Properties predicted by machine learning for real and hypothetical materials (not first-principles results)

formula	symmetry	functional	remark	result
68.2HfO2–17.6La2O3–14.1ZrO2 glass (mol%)	-	ML-r²SCAN+rVV10	a learned potential made the glass	tensile modulus 119 GPa
ScIn	Fm-3m	ML-PBEsol	-	estimated VBM–CBM gap 0.00 eV